- Sc11Nb3O24 in P1, #1, Pr substituting for Sc (Pr_Sc): an ML model of the study of a defect (r²SCAN, against HSE06's band edges, with one trapped carrier's self-interaction removed) (remark: further charges may be stable) ΔH_f of the defect at E_F = E_VBM + E_g/2 in its most favorable growth limit 0.98 eV
- 4H-structured SiC(11−20)–Os(0001) interface: ML-r²SCAN+rVV10 with HSE06 band edges n-type Schottky barrier 1.68 eV